Surrogate-model predictions (not calculations)

monoclinic O6 Ru2 Sr1 (C2/m, monoclinic)
functional: ML-r²SCAN+U
F_vib(200 K): 56.3 meV per atom